BaMgMn2O6 (space group Amm2) was studied in ML-DFT-r2SCAN, where its highest polar longitudinal frequency equals 753 cm-1.